Values estimated by a neural network (not first-principles results)

We ran ML-DFT-r2SCAN on Mn2NiAl [I-4m2] and found that its magnetisation μ0M is 0.017 T.
We ran ML-DFT-r2SCAN on MgIr6Al8 [R-3] and found that its unscreened Drude plasma energy is 4.72 eV.
When La6Y6Mg2Cu6Ru3 [P6/mmm] is calculated with ML-DFT-r2SCAN, the hyperbolic bandwidth is 0.000 eV.
When Y4MgInRu6 [P-3m1] is calculated with ML-DFT-r2SCAN, the Debye temperature (ΘD) is 299 K.